Machine-learning estimates, not calculations

1. Sn(100) on MgB-ended MgB2(10−14) (aluminium diboride structure): surrogate r2SCAN+rVV10 (remark: this method has passed no lab check, and failed one on pairs that react) interfacial work of separation 1.52 J m-2
2. film of MgAu(111) on AuZn(100): surrogate r2SCAN+rVV10 interfacial work of separation 2.18 J m-2
3. film of In(101) on Mo3Si(111): surrogate r2SCAN+rVV10 interfacial work of separation 3 J m-2
4. P6/mmm YCu5(10-10) on Cmcm BaPd(111): surrogate r2SCAN+rVV10 interfacial work of separation 2.04 J m-2
5. Hf(0001) on a tetragonal zirconia-type HfO2(001) substrate: surrogate r2SCAN+rVV10 (remark: this method failed a lab check: a work of adhesion's change between two substrates) interfacial work of separation 2.42 J m-2
6. film of MgRh2O4(100) on SnF3(100): surrogate r2SCAN+rVV10 interfacial work of separation 1.51 J m-2
7. film of TiIr3(110) on Ac(111): surrogate r2SCAN+rVV10 interfacial work of separation 3.96 J m-2
8. film of Pt2Si(101) on Pd3Te2(021): surrogate r2SCAN+rVV10 interfacial work of separation 2.3 J m-2
9. R-3c Ti2O3(01-12) on C2/c SnNb2O6(100): surrogate r2SCAN+rVV10 (remark: this method failed a lab check: work of separation) interfacial work of separation 1 J m-2
10. P6/mmm MgB2(10-10) on R-3m BaNiF6(11-20): surrogate r2SCAN+rVV10 (remark: this method failed a lab check: work of separation) interfacial work of separation 4.41 J m-2
11. film of Zr5Al3C(10-10) on NbB2(0001): surrogate r2SCAN+rVV10 interfacial work of separation 4.27 J m-2
12. Imma Zn2SnO4(001) [spinel (100)] on Fm-3m CsF(100): surrogate r2SCAN+rVV10 interfacial work of separation 0.94 J m-2
13. film of MoP(10-11) on ZrAl3(101): surrogate r2SCAN+rVV10 interfacial work of separation 3.15 J m-2
14. film of IrGe(011) on Fe3Al(100): surrogate r2SCAN+rVV10 interfacial work of separation 3.83 J m-2
15. film of Ru(0001) on NbAu2(10-10): surrogate r2SCAN+rVV10 interfacial work of separation 5.4 J m-2
16. Pd(111) on an Al-terminated Nb2AlC(0001) substrate: surrogate r2SCAN+rVV10 (remark: this method has passed no lab check, and failed one on pairs that react) interfacial work of separation 4.93 J m-2
17. film of Mo3Al2C(110) on cubic SrZrO3(110): surrogate r2SCAN+rVV10 (remark: this method failed a lab check: work of separation) interfacial work of separation 1.82 J m-2
18. Ir(001) on Sn-ended Ti2SnC(0001) (211 MAX structure): surrogate r2SCAN+rVV10 (remark: this method has passed no lab check, and failed one on pairs that react) interfacial work of separation 4.27 J m-2
19. Fm-3m Ac(110) on I41/amd YSi2(103): surrogate r2SCAN+rVV10 interfacial work of separation 1.82 J m-2
20. film of Hf2Te(001) on SrTiO3(110): surrogate r2SCAN+rVV10 (remark: this method failed a lab check: work of separation) interfacial work of separation 1.04 J m-2
21. film of Ti3AlN(110) on Ir(111): surrogate r2SCAN+rVV10 interfacial work of separation 5.81 J m-2
22. P-3m1 La2O2S(0001) on P-3m1 Hf2N2S(01-11): surrogate r2SCAN+rVV10 interfacial work of separation 1.27 J m-2
23. film of Rh2P(110) on VIr3(100): surrogate r2SCAN+rVV10 interfacial work of separation 4.92 J m-2
24. film of CuAu3(110) on ScS(100): surrogate r2SCAN+rVV10 interfacial work of separation 1.71 J m-2
25. Fd-3m YIr2(110) on C2/m CuAl(11-2): surrogate r2SCAN+rVV10 interfacial work of separation 4.06 J m-2
26. film of TmAu(110) on HfPdSn(110): surrogate r2SCAN+rVV10 (remark: this method failed a lab check: work of separation) interfacial work of separation 2.76 J m-2
27. Cmcm VB(111) on Pmc21 AlInN2(110) [wurtzite (10-10)]: surrogate r2SCAN+rVV10 (remark: this method failed a lab check: work of separation) interfacial work of separation 2.64 J m-2
28. film of Mo2N(100) on WSi2(101): surrogate r2SCAN+rVV10 interfacial work of separation 3.19 J m-2
29. Ce(111) on S-ended Ti2SC(0001) (211 MAX structure): surrogate r2SCAN+rVV10 (remark: this method has passed no lab check, and failed one on pairs that react) interfacial work of separation 2.89 J m-2
30. film of Nb3Si2(111) on VIr3(100): surrogate r2SCAN+rVV10 interfacial work of separation 5.09 J m-2
31. Fm-3m Cu(110) on Pnma BaCO3(001): surrogate r2SCAN+rVV10 (remark: this method failed a lab check: work of separation) interfacial work of separation 0.5 J m-2
32. film of AlTi4N3(0001) on SiC(111)B (F-43m): surrogate r2SCAN+rVV10 (remark: this method failed a lab check: work of separation) interfacial work of separation 6.16 J m-2